Approximate values from a learned model for real and hypothetical materials

Cu2PdF8 (20-1) (C2/m) (from the bulk band edges) was studied in ML-hybrid DFT (HSE06), where its valence band maximum below the vacuum level equals 10.34 eV. Within ML-DFT (r2SCAN), Na2PrNdO4 (110) (Pmn2_1) (from the bulk band edges) (remark: 4f levels left out) is found to have a valence band maximum below the vacuum level of 4.24 eV. Within ML-DFT (r2SCAN), Hf2N2S (10-10) (P6_3/mmc) (from the bulk band edges) is found to have a valence band maximum below the vacuum level of 5.56 eV. The (01-1) surface of BeHPO4·H2O (P1) (from the bulk band edges) was studied in ML-r2SCAN+rVV10, where its valence band maximum below the vacuum level equals 8.25 eV. Within ML-DFT (r2SCAN), the (001) surface of La2(B3O7)(OH) (Pnma) (from the bulk band edges) is found to have a valence band maximum below the vacuum level of 6.38 eV. Within ML-hybrid DFT (HSE06), Mn2ZnAs2 (100) (P4_2/nmc) (from the bulk band edges) is found to have a valence band maximum below the vacuum level of 4.99 eV. Within ML-hybrid DFT (HSE06), CaLaMgTaO6 (1-10) (P-1) (from the bulk band edges) is found to have a valence band maximum below the vacuum level of 7.34 eV. K2PbTe2 (132) (Cmc2_1) (from the bulk band edges) was studied in ML-hybrid DFT (HSE06), where its valence band maximum below the vacuum level equals 4.34 eV. Within ML-hybrid DFT (HSE06), LaCoS3 (100) (Pnma) (from the bulk band edges) is found to have a valence band maximum below the vacuum level of 5.69 eV. The (100) surface of Sr4Hf3O10 (Cmce) (from the bulk band edges) was studied in ML-DFT (r2SCAN), where its valence band maximum below the vacuum level equals 5.13 eV. Lu4Ti3O12 (010) (P-1) (from the bulk band edges) was studied in ML-r2SCAN+U, where its valence band maximum below the vacuum level equals 6.83 eV. cupric selenate (10-1) (P2_1/m) (from the bulk band edges) was studied in ML-hybrid DFT (HSE06), where its valence band maximum below the vacuum level equals 9.15 eV. K2H2Se (20-1) (C2/c) (from the bulk band edges) was studied in ML-hybrid DFT (HSE06), where its valence band maximum below the vacuum level equals 4.66 eV. Ca4B2SeN4 (010) (Imm2) (from the bulk band edges) was studied in ML-DFT (r2SCAN), where its valence band maximum below the vacuum level equals 4.05 eV. PrP3Se6 (10-2) (P2_1/m) (from the bulk band edges) was studied in ML-DFT (r2SCAN) (remark: 4f levels left out), where its valence band maximum below the vacuum level equals 5.18 eV. Within ML-hybrid DFT (HSE06), the (0001) surface of Cs3Nb2I9 (P63/mmc) (from the bulk band edges) is found to have a valence band maximum below the vacuum level of 4.77 eV.